Approximate values from a learned model

formula	space group	method	remark	result
Zn4Ir3Pd6Pt3	No. 47	ML-r2SCAN	-	bulk modulus B 213 GPa
MgBeZn2O4	No. 121	ML-r2SCAN	without LO-TO splitting	highest-frequency Γ mode without LO–TO splitting 680 cm⁻¹